Predictions of a model fitted to DFT for known or invented materials (not simulated directly).

With ML-HSE06, we obtain for Mg8 N6 Zn1 [#193] a refractive index of 2.2. With ML-HSE06, we obtain for Ge18 Mg4 O1 S21 Sb2 [#2] a refractive index of 2.9. Calculations on K2MgO2 [Ibam] with ML-HSE06 yield a refractive index of 1.63. With ML-r2SCAN, we obtain for K1 O7 P2 Sc1 [#14] a refractive index of 1.61. With ML-HSEsol, of the electrons alone, at long wavelengths, we obtain for Au1 In1 S16 Zn14 [#121] a refractive index of 2.3. Calculations on Co2 F6 Sr1 [#162] with ML-r2SCAN+U and HSE06 yield a refractive index of 1.46. Calculations on Mo2 O9 Ra1 Te1 [#38] with ML-HSE06 yield a refractive index of 2.0. With ML-r2SCAN and HSE06, we obtain for Ca2CuF6 [I4/mmm] a refractive index of 1.51. With ML-HSE06, we obtain for Ba1 F24 Ir1 Ru3 Sr3 [#2] a refractive index of 1.58. With ML-HSE06, we obtain for Al1 Ca1 S5 Sr1 Y1 [#16] a refractive index of 2.2. Calculations on HfB2O5 [P21/c] with ML-r2SCANh, of the electrons alone, at long wavelengths yield a refractive index of 1.9. Calculations on Lu2 S5 Sn1 [#44] with ML-HSE06 yield a refractive index of 2.3. With ML-HSE06, of the electrons alone, at long wavelengths, we obtain for Co1 Ni21 O37 Si7 [#4] a refractive index of 2.1. Calculations on Ga1 O6 Ta1 Ti1 [#102] with ML-HSE06, of the electrons alone, at long wavelengths yield a refractive index of 2.2. Calculations on Ga1 H1 O2 [#33] with ML-r2SCAN yield a refractive index of 1.8. Calculations on K1 Lu1 Po2 [#194] with ML-r2SCAN and r2SCAN+rVV10 yield a refractive index of 2.7. With ML-HSE06, we obtain for C2 Dy1 K1 O6 [#15] a refractive index of 1.61. Calculations on Bi2FeTa3O12 [Pc] with ML-HSE06, on the structure from r2SCAN+U, of the electrons alone, at long wavelengths yield a refractive index of 2.3. With ML-HSE06, on the structure from r2SCAN+U, of the electrons alone, at long wavelengths, we obtain for As14 Cr1 O46 Ta1 Ti7 [#123] a refractive index of 1.9. With ML-PBEsol+U, we obtain for Ba1 La1 O5 Sc1 Sr1 [#160] a refractive index of 2.1. With ML-HSE06, we obtain for TiSn9O20 [C2/m] a refractive index of 2.0. Calculations on ZrMnO2 [Pmmn] with ML-r2SCAN+U and HSE06 yield a refractive index of 2.8. Calculations on AgAl3P2Te2 [P1] with ML-HSEsol, of the electrons alone, at long wavelengths yield a refractive index of 2.8. With ML-HSE06, of the electrons alone, at long wavelengths, we obtain for CuMgGaTe3 [C2221] a refractive index of 2.8.